Surrogate-model predictions

compound & method & remark & work of separation [J m-2] \\
\hline
hexagonal vanadium diboride (10-11) deposited on orthorhombic calcium bromide (100) & surrogate r²SCAN+rVV10 & this method failed a lab check: work of separation & 0.35 \\
cubic Cu₃Au (100) deposited on cubic NdZn (100) & surrogate r²SCAN+rVV10 & - & 3.18 \\
tetragonal V₃S (110) deposited on monoclinic indium disilicate (010) & surrogate r²SCAN+rVV10 & this method failed a lab check: work of separation & 2.72 \\
rhombohedral iridium trifluoride (01-12) deposited on hexagonal aluminum nitride (10-10) & surrogate r²SCAN+rVV10 & - & 1.83 \\
cubic niobium-germanium (111) deposited on rhombohedral gallium germanium telluride (0001) & surrogate r²SCAN+rVV10 & this method failed a lab check: work of separation & 1.82 \\
cubic VRh₃ (100) deposited on hexagonal rhenium (10-10) & surrogate r²SCAN+rVV10 & - & 5.82 \\
Y(0001) on Mo-ended SrMoO3(001) (cubic perovskite structure) & surrogate r²SCAN+rVV10 & this method has passed no lab check, and failed one on pairs that react & 2.85 \\
hexagonal lanthanum (0001) deposited on hexagonal cadmium (0001) & surrogate r²SCAN+rVV10 & - & 1.74 \\
potassium chloride (001) with a copper (111) overlayer & surrogate r²SCAN+rVV10 & this method failed a lab check: a work of adhesion's change between two substrates & 0.37 \\
Al-terminated Ti₂AlC (0001) with a strontium (001) overlayer & surrogate r²SCAN+rVV10 & this method has passed no lab check, and failed one on pairs that react & 1.24 \\
tetragonal TaNi₂ (110) deposited on cubic iron (100) & surrogate r²SCAN+rVV10 & - & 4.36 \\
orthorhombic CaAg (111) deposited on tetragonal silver aluminum telluride (110) & surrogate r²SCAN+rVV10 & this method failed a lab check: work of separation & 1.13 \\